ML estimates for possibly hypothetical materials (not calculations)

We ran ML-r2SCAN with HSE06 band edges on Br vacancy in Cu2MgSiBrSe3 (Cm) (in the growth that favours it most) (remark: further charges may be stable) and found that its charge-state 0 formation energy (E$_F$ at the VB maximum) is 2.06 eV. When fluorine replacing oxygen in LaTa$_3$O$_9$ (C2/m, No. 12) (in the growth that favours it most) is calculated with ML-r2SCAN with HSE06 band edges (remark: further charges may be stable), the charge-state 0 formation energy (E$_F$ at the VB maximum) is 0.11 eV.